Approximate values: calculated results with some random noise added.

The approximate r2SCAN+rVV10 functional places the work of separation for GaTe(20-1) covered by Tc(0001) (remark: this method failed a lab check: work of separation) at 1.7 J/m².
In the case of PtCoO₂(0001) covered by W₅Si₃(110), the work of separation from approximate r2SCAN+rVV10 is 6.0 J/m².
We consider BL PbBi₂Se₄ (remark: this method failed a lab check: work of separation), for which the approximate r2SCAN+rVV10 work of separation is about 0.22 J/m².
Turning to TlI(010) covered by Ge₂As₂Te₅(0001), the approximate r2SCAN+rVV10 work of separation amounts to 0.31 J/m².
System: BaCu₂Se₂(100) covered by Ti₅Al₂C₃(0001) (remark: this method failed a lab check: work of separation); functional: approximate r2SCAN+rVV10; work of separation: 3.42 J/m².
What does approximate r2SCAN+rVV10 give for the work of separation of SiO₂(001) [I-42d] covered by TiTc(100) (remark: this method failed a lab check: work of separation)? 1.74 J/m².
Applied to TaRuSb(100) covered by SrTiO₃(100), approximate r2SCAN+rVV10 gives the work of separation as about 2.03 J/m².
Here the work of separation for Au(001) on top of Mg-ended KMgF₃(001) (remark: this method failed a lab check: a work of adhesion's change between two substrates) is given by approximate r2SCAN+rVV10 as 0.52 J/m².
The work of separation for Au(001) on MoB(110) (α-MoB structure), according to approximate r2SCAN+rVV10, is 2.8 J/m².
The approximate r2SCAN+rVV10 work of separation for AuSn(0001) covered by Sb(0001) is about 1.51 J/m².
